Estimated by a model fitted to DFT

Crystal & Symmetry & Case & Method & Pairing energy for EF = Ev + Eg/2 (> 0 is attractive) [eV] \\
\hline
polar orthorhombic HfO2 & Pca21 & defect pair of interstitial vanadium and a Mg substitutional on Hf & ML-predicted DFT-HSE06 & 1.71 \\